# Properties predicted by machine learning for known or invented materials (not first-principles results)

Calculations on V3Ga on amorphous SiO2 with ML-DFT (r2SCAN) (remark: a learned potential made the glass; this method failed a lab check) yield an effective work function of 4.15 eV. With ML-DFT (r2SCAN), we obtain for the a-SiO$_{2}$–Fe$_{3}$Sn interface (remark: a learned potential made the glass; this method failed a lab check) an effective work function of 4.44 eV. With ML-DFT (r2SCAN), we obtain for largely disordered Pb3Ti on amorphous HfSiO4 with 2 O/nm² between them (remark: a learned potential made the glass; this method failed a lab check) an effective work function of 4.29 eV. With ML-DFT (r2SCAN), we obtain for Ir3W on amorphous Al2O3 (remark: a learned potential made the glass; this method failed a lab check) an effective work function of 4.80 eV. Calculations on the a-ZrO$_{2}$–crystalline Ta$_{3}$YN$_{4}$ interface, interfacial oxygen 7 nm⁻² with ML-DFT (r2SCAN) (remark: a learned potential made the glass; this method failed a lab check) yield an effective work function of 4.16 eV. Calculations on the a-HfO$_{2}$–crystalline AlOs interface with ML-DFT (r2SCAN) (remark: a learned potential made the glass; this method failed a lab check) yield an effective work function of 4.06 eV. Calculations on the a-ZrO$_{2}$–crystalline W$_{3}$Y interface with ML-DFT (r2SCAN) (remark: a learned potential made the glass; this method failed a lab check) yield an effective work function of 3.60 eV. Calculations on the a-SiO$_{2}$–crystalline Ti$_{3}$ScN$_{4}$ interface with ML-DFT (r2SCAN) (remark: a learned potential made the glass; this method failed a lab check) yield an effective work function of 3.42 eV. With ML-DFT (r2SCAN), we obtain for LaSr on amorphous HfSiO4 (remark: a learned potential made the glass; this method failed a lab check) an effective work function of 3.62 eV. Calculations on the a-Al$_{2}$O$_{3}$–CoMn interface with ML-DFT (r2SCAN) (remark: a learned potential made the glass; this method failed a lab check) yield an effective work function of 4.32 eV. Calculations on the a-Al$_{2}$O$_{3}$–W$_{3}$Zn interface with ML-DFT (r2SCAN) (remark: a learned potential made the glass; this method failed a lab check) yield an effective work function of 4.04 eV. With ML-DFT (r2SCAN), we obtain for the a-HfO$_{2}$–HfSi interface (remark: a learned potential made the glass; this method failed a lab check) an effective work function of 3.62 eV. With ML-DFT (r2SCAN), we obtain for the a-Al$_{2}$O$_{3}$–crystalline IrTiC$_{2}$ interface (remark: a learned potential made the glass; this method failed a lab check) an effective work function of 4.52 eV. With ML-DFT (r2SCAN), we obtain for the a-HfO$_{2}$–crystalline ScVN$_{2}$ interface, interfacial oxygen 4.5 nm⁻² (remark: a learned potential made the glass; this method failed a lab check) an effective work function of 4.78 eV. Calculations on crystalline NbScN2 on amorphous Al2O3 with 2 O/nm² between them with ML-DFT (r2SCAN) (remark: a learned potential made the glass; this method failed a lab check) yield an effective work function of 4.65 eV. With ML-DFT (r2SCAN), we obtain for the a-HfSiO$_{4}$–largely disordered Zn$_{3}$W interface, interfacial oxygen 7 nm⁻² (remark: a learned potential made the glass; this method failed a lab check) an effective work function of 4.84 eV.